Estimated by a model fitted to DFT

Formula	Symmetry	Case	Theory	Result
hexagonal La2O3	-	C on O's site next to Sr on La's site	estimated HSE06	binding energy of the +5 complex 1.2 eV
HfZrO4	Pc	interstitial Li and a single Ga atom replacing Hf side by side, an ordered alloy	ML-estimated HSE06	binding energy of the pair in charge state -2 1.04 eV
baddeleyite-type HfO2	-	As on the O site next to a N atom at an interstitial site	ML-estimated HSE06	binding energy (positive if they attract) (Fermi level at the host's own trapped hole's level) -3.2 eV
monoclinic ZrO2	-	S occupying one O site in the first coordination shell of one Si atom in place of a host Zr atom	ML-predicted HSE06	binding energy (positive if they attract) (S_O(+4) + Si_Zr(0) → S_O–Si_Zr(+4)) 2.72 eV
InGaZnO4	P2/m	complex of an yttrium atom occupying an indium site and an oxygen atom at an interstitial site, an ordered alloy	ML-predicted HSE06	binding energy (positive if they attract) (between neutral defects) 0.32 eV
silicon	-	nearest-neighbor pair of Pd on the Si site and a N atom occupying a Si site	surrogate HSE06	binding energy (positive if they attract) (between neutral defects) 1.55 eV
beta-Si3N4	-	complex of Mn substituting for Si and a P atom occupying a Si site	ML-predicted HSE06	binding energy with pair and constituents neutral 3.6 eV
tetragonal SrTiO3	I4/mcm	first-neighbour pair formed by Ta substituting for Ti and one Y atom in place of a host Ti atom	ML-predicted HSE06	binding energy (positive if they attract) (Ta_Ti(+1) + Y_Ti(-1) → Ta_Ti–Y_Ti(0)) -0.12 eV
wurtzite ZnO	-	interstitial N as a nearest neighbour of a single Sc atom replacing Zn	ML-estimated HSE06	Fermi-level-dependent binding energy at mid-gap 0.6 eV
fluorite CaF2	-	Ge occupying one Ca site and the Na interstitial on neighbouring sites	ML-predicted HSE06	binding energy for E_F pinned at the conduction band's bottom 1.91 eV
sapphire (Al2O3)	-	single Hf atom replacing Al adjacent to one Mn atom in an interstitial position	ML-estimated HSE06	binding energy (positive if they attract) (Hf_Al(+1) + Mn_i(+3) → Hf_Al–Mn_i(+4)) -1.13 eV
wurtzite BeO	-	potassium replacing a beryllium atom paired with a sodium atom occupying a beryllium site	ML-predicted HSE06	binding energy for E_F pinned at the conduction band's bottom -0.23 eV
wurtzite AlN	-	single Ca atom replacing Al as a nearest neighbour of the N interstitial	surrogate HSE06	stabilization energy of the pair in Ca_Al(-1) + N_i(+1) → Ca_Al–N_i(0) 1.05 eV
2H-MoS2	P63/mmc	N at an interstitial site immediately neighbouring Cl on the S sublattice	ML-HSE06	pair binding energy (Cl_S(+1) + N_i(+1) → Cl_S–N_i(+2)) -0.24 eV
rhombohedral LaAlO3	-	Ti-on-Al substitution directly beside a single Ti atom replacing La	estimated HSE06	fixed-charge binding energy for Ti_Al(0) + Ti_La(-1) → Ti_Al–Ti_La(-1) 0.37 eV
wurtzite GaN	-	Cl on the N site next to Zn replacing a Ga atom	surrogate HSE06	Fermi-level-dependent binding energy at the valence band's top 1.21 eV
HfSiO4	I41/amd	Ga occupying one Hf site paired with substitutional Y on the Si site at nearest-neighbour distance	estimated HSE06	energy lowering upon pairing, Ga_Hf(0) + Y_Si(+1) → Ga_Hf–Y_Si(+1) 1.53 eV
zinc-blende ZnTe	-	substitutional Al on the Zn site as a nearest neighbour of a single Al atom replacing Zn	estimated HSE06	binding energy (positive if they attract) (between neutral defects) -0.25 eV
bixbyite Y2O3	-	Nb on Y's site next to Ni on Y's site	ML-predicted HSE06	binding energy for Nb_Y(0) + Ni_Y(-3) → Nb_Y–Ni_Y(-3) 0.44 eV
4H-SiC	P63mc	vacant Si site and Te at a site normally held by Si on neighbouring sites	surrogate HSE06	binding energy of the -1 complex 2.75 eV
bixbyite Sc2O3	-	nearest-neighbor pair of a Li interstitial and Re on the Sc site	ML-estimated HSE06	binding energy of the complex formed via Re_Sc(-1) + Li_i(+1) → Re_Sc–Li_i(0) 0.69 eV
c-In2O3	-	O on the In sublattice in the first coordination shell of O at a site normally held by In	ML-estimated HSE06	binding energy (positive if they attract) (Fermi level at mid-gap) 1.33 eV
MgO	Fm-3m	Sn occupying one Mg site in the first coordination shell of one Ti atom in place of a host Mg atom	ML-HSE06	pair binding energy (Sn_Mg(-1) + Ti_Mg(0) + e⁻ → Sn_Mg–Ti_Mg(-2)) 0.49 eV
Si2N2O	Cmc21	P occupying one Si site next to Mg substituting for Si	ML-estimated HSE06	binding energy associated with Mg_Si(-2) + P_Si(-1) → Mg_Si–P_Si(-3) -0.52 eV